Neural-network predictions for materials that may not exist (not simulated directly)

[ML-r²SCAN+rVV10] BPO3 (R3): compression modulus = 29.5 GPa
[ML-r²SCAN+rVV10 with HSE06 band edges] TiSi(001)/Ag2ZnSnS4(001) (remark: this method failed a lab check): n-type Schottky barrier height = 0.22 eV
[ML-DFT (r2SCAN)] a-SiO2/a-HfO2 heterostructure with a ternary oxide interlayer of 75 cation% Ca and 25 cation% Sn (remark: a learned potential made the glass; this method failed a lab check; the HfO2 is largely crystalline): ΔV_th = -0.691 V
[ML-r²SCAN+rVV10 with HSE06 band edges] hexagonal CdS(10-10)/Mg2PN3(100) junction: VBO (CdS relative to Mg2PN3) = -0.44 eV